Neural-network predictions for possibly hypothetical materials.

monoclinic Se14Na19BrO4 (No. 4) / ML-r2SCAN+rVV10 / hole effective mass mh*: 3.8 m_e
monoclinic BaAgBSe3 (No. 12) / ML-r2SCAN+rVV10 / shear modulus μ: 12.8 GPa
monoclinic ZrCuZn11 (No. 12) / ML-r2SCAN / formation energy from the elements: -0.17 eV/atom
tetragonal GeTiIr2Au4 (No. 139) / ML-r2SCAN / shear modulus μ: 45.5 GPa
hexagonal MgZr5In3(0001) slab (No. 193) / ML-r2SCAN+rVV10 / vacuum work function: 3.55 eV
tetragonal La4Sc2SiGe7Au6 (No. 115) / ML-r2SCAN, quasi-harmonic to first order / αV/3 at 300 K (r2SCAN): 12.5 ×10⁻⁶ K⁻¹
orthorhombic BaNiF4(1 0 0) slab (No. 36), from the bulk band edges / ML-r2SCAN / IP: 5.92 eV
beta-K2CrO4(0 0 1) slab, from the bulk band edges / ML-HSE06 / IP: 6.54 eV
monoclinic Sc8TcCu2(1 3 1) slab (No. 12) / ML-r2SCAN / surface formation energy: 1.42 J/m2
NaIrBi (I4/mmm), (110) surface / ML-r2SCAN / surface formation energy: 0.43 J/m2
cubic Ni3CoS4 (No. 215) / ML-HSE06 / predicted Eg: 0.00 eV
Ti4Al3SnOs3O22 (I41md) / ML-r2SCAN / high-frequency dielectric constant ε∞: 7.92